Compound  Space group  Case  Functional  Remark  Result
orthorhombic AlCa11Sb9  Iba2, orthorhombic  -  ML-r2SCAN+rVV10  -  heat of formation -1.16 eV/atom
crystalline IrRu on a-HfO2  -  -  ML-r²SCAN  a learned potential made the glass; this method failed a lab check  effective gate work function φ_m,eff 4.79 eV
BaMoO4  I41/a  Pt on Mo's site  ML-r2SCAN with HSE06 band edges  further charges may be stable  ε(0/1-) − E_v 2.72 eV
tetragonal SrTiN2(001) on top of tetragonal Ga2AsP(100) [zincblende (110)], lattice match 3  -  -  ML-r2SCAN+rVV10 with HSE06 band edges  -  band offset VBM(SrTiN2) − VBM(Ga2AsP) -0.14 eV
monoclinic Ni3CuCo3Sc2As9  P2/m, monoclinic  -  ML-PBEsol  -  intrinsic resistivity at 300 K 47 uOhm cm
tetragonal Te5W2S3O25  P4/nmm, tetragonal  -  ML-r2SCAN+D4  -  ε_s 19.4
Sr0.5Ba0.5TiO3–K0.5Ag0.5Nb0.75Sb0.25O3 heterointerface, strained to GdScO3 (001)  -  -  an ML model of a dielectric-dependent hybrid+SOC  this method failed a lab check  band offset CBM(K0.5Ag0.5Nb0.75Sb0.25O3) − CBM(Ba0.5Sr0.5TiO3) -0.48 eV
1L WSSe (S side down)/Y(10-10) interface  -  -  ML-r2SCAN+rVV10  -  rigid work of separation 2.60 J/m²
monoclinic CoFeO4H2  C2/m, monoclinic  (112) slab, from the bulk band edges  ML-r²SCAN  -  VBM depth below vacuum 5.45 eV
Sr2Ag3InSb4  P-4m2  -  ML-HSE06  -  predicted E_gap 0.00 eV
monoclinic Zn3Pt2Sc2  C2/m, monoclinic  -  ML-r²SCAN  -  plasma frequency ω_p 4.27 eV
HfNCl bilayer  -  -  ML-r2SCAN+rVV10  this method failed a lab check  energy per unit area required to separate the layers 0.251 J/m²